Rough figures, taken from calculations and perturbed at random.

As for Ba_{Hf}-C_{O} in monoclinic hafnia (P2₁/c, monoclinic), the E(d = 4.24 Å) − E(nearest pair) for q = -4 (lowest found) with approximate r²SCAN comes out at about -1.0 eV.
As for B on Si's site next to N on C's site in 3C-SiC (F-43m), the E(d = 3.61 Å) − E(nearest pair) for q = 0 (lowest found) with approximate r²SCAN comes out at 0.48 eV.
Estimated E(d = 4.55 Å) − E(nearest pair) for q = +2 (lowest found) for F_{O}-F_{O} in zirconium silicate (I4₁/amd, tetragonal) (approximate r²SCAN): 0.17 eV.
Method: approximate r²SCAN; property: E(d = 3.57 Å) − E(nearest pair) for q = 0 (lowest found); structure: Ca_{Hf}-V_{O} in m-hafnia; value: 0.65 eV.
The table lists the approximate r²SCAN E(d = 4.45 Å) − E(nearest pair) for q = -3 (lowest found) for C_{O}-La_{Hf} in monoclinic hafnia as about -0.44 eV.
For Al_{Hf}-N_{O} in monoclinic hafnia (P2₁/c, monoclinic), the E(d = 3.84 Å) − E(nearest pair) for q = -2 (lowest found) expected from approximate r²SCAN is -0.37 eV.
